Estimates for ideal, clean interfaces

surrogate r²SCAN+rVV10 run on NbRu(101)/ZrN(100) interface finished: ideal work of separation = 2.95 J/m2
surrogate r²SCAN+rVV10 run on VB2(10-12)/Ba2PdF6(100) interface (remark: this method failed a lab check: work of separation) finished: ideal work of separation = 2.13 J/m2
surrogate r²SCAN+rVV10 run on Ti3B4(001)/Hf2Ge(211) interface finished: ideal work of separation = 3.18 J/m2
surrogate r²SCAN+rVV10 run on Ag(001) on Si3N4(10−10) (β-silicon nitride structure) (remark: this method failed its lab check) finished: ideal work of separation = 0.87 J/m2
surrogate r²SCAN+rVV10 run on ZrN(100)/CuSe2(001) interface finished: ideal work of separation = 1.91 J/m2
surrogate r²SCAN+rVV10 run on CuAu3(100)/ZnAl2Se4(001) interface (remark: this method failed a lab check: work of separation) finished: ideal work of separation = 1.45 J/m2
surrogate r²SCAN+rVV10 run on P63/mmc Ti3SiC2(0001) on P42/mnm IrO2(100) finished: ideal work of separation = 5.85 J/m2
surrogate r²SCAN+rVV10 run on TaO2(100)/HfGeO4(001) interface (remark: this method failed a lab check: work of separation) finished: ideal work of separation = 1.74 J/m2
surrogate r²SCAN+rVV10 run on Pm-3n Cr3Si(110) on Cmcm SrSn(111) finished: ideal work of separation = 2.33 J/m2
surrogate r²SCAN+rVV10 run on Ta2C(0001)/AgInSe2(103) interface (remark: this method failed a lab check: work of separation) finished: ideal work of separation = 2.81 J/m2
surrogate r²SCAN+rVV10 run on TiB2(0001)/ZrGeTe4(010) interface (remark: this method failed a lab check: work of separation) finished: ideal work of separation = 2.87 J/m2
surrogate r²SCAN+rVV10 run on P63/mmc AuSn(0001) on Fd-3m LiGa(111) finished: ideal work of separation = 2.34 J/m2
surrogate r²SCAN+rVV10 run on Hf2Ge(112)/ZrMo2(111) interface finished: ideal work of separation = 5.35 J/m2
surrogate r²SCAN+rVV10 run on VN(001) with a Cu3Au(111) overlayer (remark: this method has passed no lab check, and failed one on pairs that react) finished: ideal work of separation = 1.66 J/m2
surrogate r²SCAN+rVV10 run on Fm-3m Pb(100) on P63/mmc C(0001) finished: ideal work of separation = 0.37 J/m2
surrogate r²SCAN+rVV10 run on CrO2(100)/AgCl(100) interface (remark: this method failed a lab check: work of separation) finished: ideal work of separation = 0.81 J/m2